In place of calculations or measurements, all entries below give a machine-learned model's estimate of what the named method would yield. Some random noise has been added.

Applied to a pair of adjacent defects in Si comprising a single Al atom replacing Si and a single La atom replacing Si, ML-estimated HSE06 gives the binding energy (neutral pair relative to its separate neutral parts, positive if bound) as about 1.1 eV.
With exchange and correlation described by ML-estimated HSE06, the overall binding energy for a monovacancy with three As and one In substituted in its first shell in Ge (remark: all defects neutral) is 5.53 eV.
Question: For a pair of adjacent defects in SiGe comprising the W_i defect and Ta at an interstitial site, what is the neutral-pair binding energy in ML-estimated HSE06? Answer: about 0.60 eV.
Based on ML-estimated HSE06, the binding energy (drop in energy from two distant neutral defects to one neutral pair) for one W atom in place of a host Si atom next to the S-on-Ge substitution in SiGe is estimated at 2.24 eV.
When the Li_Si substitutional defect in the first coordination shell of one F atom in place of a host Si atom in SiGe, ordered as zinc blende (the real alloy is random) (remark: all defects neutral) is treated with ML-estimated HSE06, the binding energy is 1.5 eV.
If you need the neutral-pair binding energy (positive when the pair is more stable than its separate neutral parts) for the nearest-neighbour configuration of Ag at a site normally held by Ge and one Au atom in an interstitial position in SiGe, ordered as zinc blende (the real alloy is random), ML-estimated HSE06 gives 1.7 eV.
What does ML-estimated HSE06 give for the incremental binding energy (separate cluster and interstitial minus the combined complex, all neutral) of an interstitial N atom added to a vacancy whose nearest neighbours include two P in Ge (Fd-3m)? 2.33 eV.
The neutral binding energy (referenced to the two isolated neutral defects, positive if pairing is favoured) that ML-estimated HSE06 assigns to a single Au interstitial paired with the Ta-on-Si substitution at nearest-neighbour distance in SiGe (F-43m) is 3.34 eV.
According to ML-estimated HSE06, the binding energy for one Co atom in place of a host Ge atom and the Cd_Si substitutional defect side by side in SiGe (F-43m) (remark: all defects neutral) equals about 0.6 eV.
In the case of Na on a host lattice site next to a vacancy in Ge, the neutral-pair binding energy from ML-estimated HSE06 is 2.5 eV.
Density functional theory with ML-estimated HSE06 puts the pair binding strength (energy by which the neutral pair lies below its separate neutral constituents) for an extra Nb atom between lattice sites immediately neighbouring an extra Pt atom between lattice sites in Ge at about 0.72 eV.
Entry for the CV complex in silicon with an extra C atom between lattice sites attached (remark: all defects neutral): ML-estimated HSE06 binding energy of the added interstitial = about 4.7 eV.
Evaluating the defect binding energy (pair and separate parts all uncharged, positive means bound) for the O_Si substitutional defect in the first coordination shell of Li at a site normally held by Ge in SiGe, ordered as zinc blende (the real alloy is random) with ML-estimated HSE06 gives 2.98 eV.
For the pair stabilization energy (energy saved by combining two neutral defects into a neutral complex) of the 1NN complex of Co occupying one Si site with O at an interstitial site in silicon, ML-estimated HSE06 yields 0.3 eV.
If you need the capture energy (drop in energy on adding one neutral interstitial to the neutral cluster) for one C atom in an interstitial position trapped by a single N3V defect in germanium, ML-estimated HSE06 gives 3.65 eV.
The entry for a defect pair in Si (Fd-3m) with a single Mn interstitial next to a substitutional Se atom records the ML-estimated HSE06 pairing energy (isolated neutral defects minus neutral pair, positive if bound) as 0.9 eV.
ML-estimated HSE06 pair binding energy (energy of the isolated neutral defects minus that of the neutral pair) for H on a host lattice site and a single Ta interstitial side by side in silicon: 3.04 eV.
In this work, the defect binding energy (pair and separate parts all uncharged, positive means bound) for Sr substituting for Si adjacent to As substituting for Si in silicon at the ML-estimated HSE06 level is about 1.8 eV.
